Sn3Ge4Si (space group No. 121), temperature: 300 by ML-r²SCAN+rVV10 -> isotopically pure average lattice thermal conductivity at 300 K (r2SCAN, BTE) 27.5 W m⁻¹ K⁻¹
CdAlON (space group No. 31), temperature: 300 by ML-DFT (r2SCAN) -> isotopically pure average lattice thermal conductivity at 300 K (r2SCAN, BTE) 18.4 W m⁻¹ K⁻¹
SrTiO3(SeO3) (space group P21/c), at 300 K by ML-DFT (r2SCAN) -> isotope-pure lattice thermal conductivity (LTC) 2.00 W m⁻¹ K⁻¹
TaCoGe (space group No. 201), temperature: 300 by ML-r²SCAN+rVV10 -> isotopically pure average lattice thermal conductivity at 300 K (r2SCAN, BTE) 20.9 W m⁻¹ K⁻¹
Rb4Tl2Te9 (space group No. 11) by ML-r²SCAN+rVV10 -> isotopically pure average lattice thermal conductivity at 300 K (r2SCAN, BTE) 0.278 W m⁻¹ K⁻¹
GeAs2Se6 (space group No. 15), evaluated at temperature T = 300 K by ML-r²SCAN+rVV10 -> isotope-pure lattice thermal conductivity (LTC) 0.83 W m⁻¹ K⁻¹
La7Nb3W4O30 (space group P-1), at 300 K by ML-DFT (r2SCAN) -> isotope-pure lattice thermal conductivity (LTC) 1.73 W m⁻¹ K⁻¹
platinum dioxide (space group No. 160), temperature: 300 by ML-r²SCAN+rVV10 -> isotopically pure average lattice thermal conductivity at 300 K (r2SCAN, BTE) 209 W m⁻¹ K⁻¹
Ag2CdGeS4 (space group No. 12), temperature: 300 by ML-DFT (r2SCAN) -> isotopically pure average lattice thermal conductivity at 300 K (r2SCAN, BTE) 0.57 W m⁻¹ K⁻¹
Ba2AlTaO6 (space group P-3m1), at 300 K by ML-DFT (r2SCAN) -> isotope-pure lattice thermal conductivity (LTC) 6.4 W m⁻¹ K⁻¹
RbNaMg3O4 (space group No. 8), evaluated at temperature T = 300 K by ML-DFT (r2SCAN) -> isotope-pure lattice thermal conductivity (LTC) 5.3 W m⁻¹ K⁻¹
Zn3CuTe4O16 (space group No. 13), evaluated at temperature T = 300 K by ML-DFT (r2SCAN) -> isotope-pure lattice thermal conductivity (LTC) 5.1 W m⁻¹ K⁻¹
In3Al5O12 (space group P1), temperature: 300 by ML-DFT (r2SCAN) -> isotopically pure average lattice thermal conductivity at 300 K (r2SCAN, BTE) 8.1 W m⁻¹ K⁻¹
Sr3Zn4InS7O (space group No. 2) by ML-r²SCAN+rVV10 -> isotopically pure average lattice thermal conductivity at 300 K (r2SCAN, BTE) 1.44 W m⁻¹ K⁻¹
Ba3LaWIO9 (space group P63mc), at 300 K by ML-DFT (r2SCAN) -> isotope-pure lattice thermal conductivity (LTC) 0.90 W m⁻¹ K⁻¹
CaYCsO3 (space group No. 11), evaluated at temperature T = 300 K by ML-DFT (r2SCAN) -> isotope-pure lattice thermal conductivity (LTC) 3.6 W m⁻¹ K⁻¹
Nd3InSe6 (space group No. 146) by ML-DFT (r2SCAN) -> isotopically pure average lattice thermal conductivity at 300 K (r2SCAN, BTE) 1.22 W m⁻¹ K⁻¹
Ag2PbBeS4 (space group No. 82), evaluated at temperature T = 300 K by ML-r²SCAN+rVV10 -> isotope-pure lattice thermal conductivity (LTC) 0.82 W m⁻¹ K⁻¹
Ag2TmGaSe4 (space group I-4), at 300 K by ML-r²SCAN+rVV10 -> isotope-pure lattice thermal conductivity (LTC) 0.37 W m⁻¹ K⁻¹
Cd4OS3 (space group No. 31), evaluated at temperature T = 300 K by ML-DFT (r2SCAN) -> isotope-pure lattice thermal conductivity (LTC) 5.5 W m⁻¹ K⁻¹
rubidium pertechnetate (space group No. 88), evaluated at temperature T = 300 K by ML-DFT (r2SCAN) -> isotope-pure lattice thermal conductivity (LTC) 0.80 W m⁻¹ K⁻¹
Na4HgP2 (space group R-3m), temperature: 300 by ML-r²SCAN+rVV10 -> isotopically pure average lattice thermal conductivity at 300 K (r2SCAN, BTE) 2.41 W m⁻¹ K⁻¹
Cd3GeSe2F6 (space group No. 12), evaluated at temperature T = 300 K by ML-DFT (r2SCAN) -> isotope-pure lattice thermal conductivity (LTC) 1.33 W m⁻¹ K⁻¹
K2YScO4 (space group R-3m), at 300 K by ML-DFT (r2SCAN) -> isotope-pure lattice thermal conductivity (LTC) 6.9 W m⁻¹ K⁻¹